Estimates, from a fitted model

Sn0.8Pb0.2Se: ML-estimated static dielectric constant ε_s = 120
The ML-estimated static dielectric constant of Rb2Ti2Cl9 equals 6.3.
Mg2YTaO6 is known to have a room-temperature ML-estimated static dielectric constant of 21.2.
Eu2S3O12 has an ML-estimated static dielectric constant of approximately 7.4.
The ML-estimated low-frequency dielectric constant of Y6Mn4Zn3Fe2O22 has a value of 17.7.
One useful number: Ce3Al2V5Sb3O26 has an ML-estimated low-frequency dielectric constant of 12.